Estimates, from a fitted model

# ML-estimated highest phonon frequency [wavenumbers]; ML-estimated volume per atom [Å³/atom]; ML-estimated modulus of compression [gigapascals]
Ca2CoH6 1844 9.80 56
K₂ZnW₂O₈ 981 17.06 37.2
Sr1.8Ba0.2Fe0.74Ni0.25Te0.9O6 754 12.69 145
AgCl2NaO6 996 14.70 26.5
TiSbSi 361 17.93 110
FeTeAs 330 18.02 101
NiAg(SeZn4)2 252 17.37 74
BrFeO 611 18.41 32.6